Properties predicted by machine learning for real and hypothetical materials:

Calculations on C₈H₆N₄OS [P1̄, triclinic] with ML-r2SCAN+rVV10 yield a predicted least direct gap of 2.82 eV.
Calculations on MnP₄N₇ [Pmn2₁, orthorhombic] with ML-DFT (r2SCAN) yield an elastic constant (C44) of 91.3 GPa.
Calculations on VW₄Ni₃ [Immm, orthorhombic] with ML-DFT (r2SCAN) yield a states at Fermi level with spin-orbit coupling of 0.69 per eV per atom.
With ML-r2SCAN+rVV10 with HSE06 band edges, we obtain for orthorhombic YSi(010)/cubic TiPtGe(110), coincidence cell 2 (remark: this method failed a lab check) a hole barrier of 0.42 eV.
Calculations on amorphous Si64Al22Sr14 oxide with ML-r2SCAN+rVV10 (remark: a learned potential made the glass) yield a mean coordination of the cations of 4.43.
Calculations on ScAgZn₂Al₂ [P3̄m1, trigonal] with ML-DFT (r2SCAN) yield an interband ε2 (1.5 eV) of 24.7.
With ML-DFT (r2SCAN), we obtain for WCo₂AlP₄ [P6̄m2, hexagonal] a reflectance (633 nm) of 45.2 %.
Calculations on MgRhCu₂ [P4/mmm, tetragonal] with ML-DFT (r2SCAN) yield an interband ε2 (1.5 eV) of 23.1.
Calculations on RbAg2VO4 [I-4] with ML-hybrid DFT (HSE06) yield a predicted least direct gap of 3.35 eV.
With ML-DFT (r2SCAN), we obtain for La₂V₃Ni₅B₁₁ [P2/m, monoclinic] a cohesive energy of 5.92 eV/atom.
Calculations on CaGa2O4 [Fd-3m] with ML-r2SCAN + spin-orbit coupling yield a valence spin splitting coefficient α of 0.0000 eV Å.
Calculations on Mg₃Zn₉Se₄S₈ [P321, trigonal] with ML-hybrid DFT (HSE06) yield a refractive index of 2.27.